Estimates for ideal, clean interfaces

Task: estimate the ML-r2SCAN+rVV10 result for I4/mmm Y₂BiO₂(001) deposited on Cmc2₁ Bi₂GeO₅(100) (remark: this method failed a lab check: work of separation).
Answer: work of interfacial separation 2.99 J m⁻²

Q: What does ML-r2SCAN+rVV10 give for F4̄3m SiC(110) deposited on F4̄3m GaN(110)?
A: The work of interfacial separation is 5.53 J m⁻².

Q: What does ML-r2SCAN+rVV10 give for I4̄2d CuInSe₂(110) deposited on Pnma SrSnO₃(001)?
A: The work of interfacial separation is 1.15 J m⁻².

Task: estimate the ML-r2SCAN+rVV10 result for P6/mmm SrPd₅(112̄1) deposited on Fd3̄m LaNi₂(111).
Answer: work of interfacial separation 3.33 J m⁻²

Q: What does ML-r2SCAN+rVV10 give for Fm-3m PtSn2(111) on I4/mmm CaO2(001) (remark: this method failed a lab check: work of separation)?
A: The work of interfacial separation is 0.87 J m⁻².

Task: estimate the ML-r2SCAN+rVV10 result for Pnma PdGe(111) deposited on I4̄2d MgGeAs₂(110) (remark: this method failed a lab check: work of separation).
Answer: work of interfacial separation 1.55 J m⁻²

Q: What does ML-r2SCAN+rVV10 give for I4/mmm Pt₂Si(100) deposited on C2/c Ta₂O₅(110) (remark: this method failed a lab check: work of separation)?
A: The work of interfacial separation is 1.12 J m⁻².

Q: What does ML-r2SCAN+rVV10 give for Pbcn CaNb₂O₆(100) deposited on R3̄m CdCN₂(112̄0)?
A: The work of interfacial separation is 0.89 J m⁻².